{"formula": "Cs (111) with a WN (10-10) overlayer", "xc": "ML-r²SCAN+rVV10", "CPD [eV]": 3.05}
{"formula": "Sc8Al6Bi2Pt3Au2", "sg": "P-4m2", "xc": "ML-r2SCAN", "min. plasma freq. [eV]": 1.09}
{"formula": "Hf2KP", "sg": "#176", "xc": "ML-r2SCAN", "cohesive energy including spin-orbit coupling [eV atom⁻¹]": 4.61}
{"formula": "RaRuO4", "sg": "#88", "xc": "ML-r2SCAN", "electron density-of-states effective mass [m0]": 7.4}